Predictions of a model fitted to DFT:

Compound, Space group, Theory, Result
tau-Nb2Co21B6, -, ML-r²SCAN, average linear thermal expansion coefficient at 300 K 10.0 ppm/°C
Hf7Sn3SbAs9, P-6m2, ML-r²SCAN, average linear thermal expansion coefficient at 300 K 10.2 ppm/°C
Sc9Ti3Ir4N6, P4mm, "ML-r2SCAN, quasi-harmonic to first order", average linear CTE at 300 K (r2SCAN) 7.5 ppm/°C
Sc5SiS5, C2/m, "ML-r2SCAN, quasi-harmonic to first order", average linear CTE at 300 K (r2SCAN) 10.7 ppm/°C
FeHfN2, P3m1, "ML-r2SCAN, quasi-harmonic to first order", average linear CTE at 300 K (r2SCAN) 5.5 ppm/°C
MgCu9Sn2, P-4m2, "ML-r2SCAN, quasi-harmonic to first order", average linear CTE at 300 K (r2SCAN) 19.5 ppm/°C
Nd2ScSi2, P4/mbm, ML-r²SCAN, average linear thermal expansion coefficient at 300 K 9.9 ppm/°C
SrBi2O6, P-31m, ML-r²SCAN, average linear thermal expansion coefficient at 300 K 6.9 ppm/°C
Hf3InC, P-3m1, ML-r²SCAN, average linear thermal expansion coefficient at 300 K 6.9 ppm/°C
Gd3Al3O8, Cm, "ML-r2SCAN, quasi-harmonic to first order", average linear CTE at 300 K (r2SCAN) 7.6 ppm/°C
ScNpO4, P21/c, "ML-r2SCAN, quasi-harmonic to first order", average linear CTE at 300 K (r2SCAN) 5.5 ppm/°C
SrBe2N2, P-3m1, "ML-r2SCAN, quasi-harmonic to first order", average linear CTE at 300 K (r2SCAN) 10.3 ppm/°C
HfBeRh, Aea2, "ML-r2SCAN, quasi-harmonic to first order", average linear CTE at 300 K (r2SCAN) 8.1 ppm/°C
ZrTaNi3Ru3, P1, "ML-r2SCAN, quasi-harmonic to first order", average linear CTE at 300 K (r2SCAN) 8.0 ppm/°C
Fe2Si2O7, C2/c, ML-r²SCAN, average linear thermal expansion coefficient at 300 K 2.8 ppm/°C
MgFe2Co2SiW2, F-43m, ML-r²SCAN, average linear thermal expansion coefficient at 300 K 7.5 ppm/°C